Estimates for ideal, clean interfaces

Calculations on I41md NbP(001) on P63/mmc NiAs(10-11) with ML-predicted r2SCAN+rVV10 yield a separation work of 3.7 J m-2. With ML-predicted r2SCAN+rVV10, we obtain for TlBiS2(10-11) [R-3m] covered by Bi(0001) [R-3m] (remark: this method failed a lab check: work of separation) a separation work of 0.4 J m-2. Calculations on Ge3N4(10-10) [P31c] covered by InP(110) [F-43m] with ML-predicted r2SCAN+rVV10 yield a separation work of 1.6 J m-2. Calculations on a Cu(111)/CdF2(110) stack with ML-predicted r2SCAN+rVV10 (remark: this method failed a lab check: a work of adhesion's change between two substrates) yield an ideal work of separation (W_sep) of 1 J m-2. With ML-predicted r2SCAN+rVV10, we obtain for GaAs(110) [F-43m] covered by CaZrO3(010) [Pnma] a separation work of 0.9 J m-2. Calculations on Mg2NF(001) [I4_1/amd] covered by K2MgH4(001) [I4/mmm] with ML-predicted r2SCAN+rVV10 yield a separation work of 0.8 J m-2. With ML-predicted r2SCAN+rVV10, we obtain for LuNiSb(110) [F-43m] covered by CaSnF6(11-20) [R-3] a separation work of 1.3 J m-2. Calculations on Li(100) [Im-3m] covered by PdCoO2(01-12) [R-3m] with ML-predicted r2SCAN+rVV10 yield a separation work of 2.5 J m-2. Calculations on Pm-3n W(110) on I-42m Cu2ZnSiTe4(110) with ML-predicted r2SCAN+rVV10 (remark: this method failed a lab check: work of separation) yield a separation work of 2.5 J m-2. Calculations on an Au(111)/W2B(101) stack with ML-predicted r2SCAN+rVV10 (remark: this method has passed no lab check, and failed one on pairs that react) yield an ideal work of separation (W_sep) of 3.3 J m-2. Calculations on Ta(110) [Im-3m] covered by ZrN(100) [Fm-3m] with ML-predicted r2SCAN+rVV10 yield a separation work of 3.4 J m-2. Calculations on Zn(0001) on MoO2(100) (tugarinovite structure) with ML-predicted r2SCAN+rVV10 (remark: this method has passed no lab check, and failed one on pairs that react) yield an ideal work of separation (W_sep) of 0.8 J m-2. Calculations on R-3m KHoS2(10-14) on Fm-3m KH(110) with ML-predicted r2SCAN+rVV10 yield a separation work of 0.6 J m-2. Calculations on Ca2Ga2O5(010) [Ima2] covered by Cr3C2(001) [Pnma] with ML-predicted r2SCAN+rVV10 (remark: this method failed a lab check: work of separation) yield a separation work of 2.8 J m-2. With ML-predicted r2SCAN+rVV10, we obtain for Ca2Ge(011) [Pnma] covered by LaZn(110) [Pm-3m] (remark: this method failed a lab check: work of separation) a separation work of 1.3 J m-2. Calculations on AlWO4(20-1) [C2/m] covered by CuInSe2(101) [I-42d] with ML-predicted r2SCAN+rVV10 yield a separation work of 0.7 J m-2. With ML-predicted r2SCAN+rVV10, we obtain for Cu2ZnSiTe4(103) [I-42m] covered by CdSe(110) [F-43m] a separation work of 0.5 J m-2. With ML-predicted r2SCAN+rVV10, we obtain for I41/amd Mo2N(101) on Pnnm Pd2B(101) a separation work of 4.2 J m-2. With ML-predicted r2SCAN+rVV10, we obtain for Ho2O2Se(01-11) [P-3m1] covered by Pd2Ge(11-21) [P-62m] (remark: this method failed a lab check: work of separation) a separation work of 1.1 J m-2. Calculations on Ta4AlC3(0001) [P6_3/mmc] covered by VRh3(100) [Pm-3m] with ML-predicted r2SCAN+rVV10 yield a separation work of 5.8 J m-2. Calculations on a Sc(0001)/NbC(001) stack with ML-predicted r2SCAN+rVV10 (remark: this method has passed no lab check, and failed one on pairs that react) yield an ideal work of separation (W_sep) of 3.2 J m-2. With ML-predicted r2SCAN+rVV10, we obtain for LaBO3(100) [Pnma] covered by Bi2GeO5(110) [Cmc2_1] a separation work of 1 J m-2. With ML-predicted r2SCAN+rVV10, we obtain for a Pb(001)/LiTaO3(11−20) stack (remark: this method failed a lab check: a work of adhesion's change between two substrates) an ideal work of separation (W_sep) of 0.4 J m-2. Calculations on AlInN2(010) [Pmc2_1] [wurtzite (10-10)] covered by PtF4(110) [Fdd2] with ML-predicted r2SCAN+rVV10 yield a separation work of 1.7 J m-2.